Neural-network predictions for real and hypothetical materials (not calculations).

TiYBiOx glass (Ti:Y:Bi = 36:35:29) was studied in ML-r²SCAN+rVV10 (remark: a learned potential made the glass), where its Young's modulus equals 90 GPa. silicon phosphorus germanium oxide glass (P/(Si+P+Ge) = 0.07, Ge/(Si+P+Ge) = 0.07) was studied in ML-r²SCAN+rVV10 (remark: a learned potential made the glass), where its Young's modulus equals 64 GPa. Within ML-r²SCAN, Zr–K–B glass (39 at.% Zr, 21 at.% K and 40 at.% B) (remark: a learned potential made the glass; the modulus is about 15% above a fully relaxed glass's) is found to have a Young's modulus of 46.1 GPa. lanthanum aluminum oxide glass (La₀.₇₇Al₀.₂₃O₁.₅) was studied in ML-r²SCAN+rVV10 (remark: a learned potential made the glass), where its Young's modulus equals 83 GPa.